Estimated by a model fitted to DFT

ML-predicted r2SCAN+rVV10 run on film of MgGeP2(110) on NaLuS2(10-14) finished: work of separation = 0.7 J m-2
ML-predicted r2SCAN+rVV10 run on P-3m1 Sc2C(0001) on P6/mmm MgB2(0001) finished: work of separation = 4.66 J m-2
ML-predicted r2SCAN+rVV10 run on film of Ta2C(0001) on SrBiO3(011) (remark: this method failed a lab check: work of separation) finished: work of separation = 3.8 J m-2
ML-predicted r2SCAN+rVV10 run on R-3 Y6WO12(10-11) on I-42m Ag2BaGeS4(110) finished: work of separation = 1.52 J m-2
ML-predicted r2SCAN+rVV10 run on film of Mg(10-10) on In(101) finished: work of separation = 1.19 J m-2
ML-predicted r2SCAN+rVV10 run on film of InSb(110) on Ga2AsP(100) [zincblende (110)] finished: work of separation = 0.69 J m-2
ML-predicted r2SCAN+rVV10 run on Im-3m Nb(110) on Fm-3m PtSn2(111) finished: work of separation = 2.44 J m-2
ML-predicted r2SCAN+rVV10 run on film of δ-NbN(100) on Cu3VSe4(110) (remark: this method failed a lab check: work of separation) finished: work of separation = 0.97 J m-2
ML-predicted r2SCAN+rVV10 run on I4/mmm WSi2(001) on Cmcm Fe3Al2Si4(010) finished: work of separation = 2.95 J m-2
ML-predicted r2SCAN+rVV10 run on film of Ni3Ge(100) on Ca3SnO(100) (remark: this method failed a lab check: work of separation) finished: work of separation = 1.47 J m-2
ML-predicted r2SCAN+rVV10 run on Pm-3m PrB6(111) on R-3c NaNO3(0001) (remark: this method failed a lab check: work of separation) finished: work of separation = 0.78 J m-2
ML-predicted r2SCAN+rVV10 run on film of TlInSe2(211) on RbSmO2(10-14) finished: work of separation = 0.65 J m-2
ML-predicted r2SCAN+rVV10 run on film of Y2C3(110) on Cr(110) finished: work of separation = 2.95 J m-2
ML-predicted r2SCAN+rVV10 run on film of YbPd(110) on ferroelectric orthorhombic HfO2(100) (remark: this method failed a lab check: work of separation) finished: work of separation = 1.62 J m-2
ML-predicted r2SCAN+rVV10 run on film of YGe3(010) on TiO2(101) [I4_1/amd] (remark: this method failed a lab check: work of separation) finished: work of separation = 1.82 J m-2
ML-predicted r2SCAN+rVV10 run on film of LiNbO2(0001) on BaGeF6(01-12) finished: work of separation = 0.72 J m-2
ML-predicted r2SCAN+rVV10 run on film of Zn2SnO4(010) [spinel (110)] on BaBiO3(111) finished: work of separation = 1.7 J m-2
ML-predicted r2SCAN+rVV10 run on film of Bi2Te3(0001) on Sm2O2S(0001) finished: work of separation = 0.34 J m-2
ML-predicted r2SCAN+rVV10 run on I4/mmm ZrAl3(001) on I4/mcm Pt3Ge(101) finished: work of separation = 4.14 J m-2
ML-predicted r2SCAN+rVV10 run on film of TiSb2(110) on RhTe(10-10) finished: work of separation = 1.52 J m-2
ML-predicted r2SCAN+rVV10 run on film of Tl(10-10) on WSe2(0001) (remark: this method failed a lab check: work of separation) finished: work of separation = 0.46 J m-2
ML-predicted r2SCAN+rVV10 run on Pm-3m LaPb3(100) on I4/mmm NbGa3(001) finished: work of separation = 1.84 J m-2
ML-predicted r2SCAN+rVV10 run on film of YCu5(0001) on AlB2(10-11) finished: work of separation = 3 J m-2
ML-predicted r2SCAN+rVV10 run on film of Mg2Ge(110) on cubic ZrO2(110) finished: work of separation = 1.68 J m-2
ML-predicted r2SCAN+rVV10 run on Pt(001) on a ZnTiO3(10−14) substrate (remark: this method failed a lab check: a work of adhesion's change between two substrates) finished: work of separation = 1.3 J m-2
ML-predicted r2SCAN+rVV10 run on film of LaZn(110) on Cu(111) finished: work of separation = 2.56 J m-2
ML-predicted r2SCAN+rVV10 run on film of BAs(100) on RuSb2(101) finished: work of separation = 1.74 J m-2
ML-predicted r2SCAN+rVV10 run on film of MgPd(110) on Nb5N6(10-10) finished: work of separation = 2.69 J m-2
ML-predicted r2SCAN+rVV10 run on film of MoN(10-10) on CsCl(100) (remark: this method failed a lab check: work of separation) finished: work of separation = 1.05 J m-2
ML-predicted r2SCAN+rVV10 run on film of PtSn(10-11) on ScVO4(100) (remark: this method failed a lab check: work of separation) finished: work of separation = 0.66 J m-2
ML-predicted r2SCAN+rVV10 run on film of hexagonal Co(10-11) on TiAl3(001) finished: work of separation = 4.2 J m-2
ML-predicted r2SCAN+rVV10 run on film of FeB(001) on Ti(10-10) finished: work of separation = 4.5 J m-2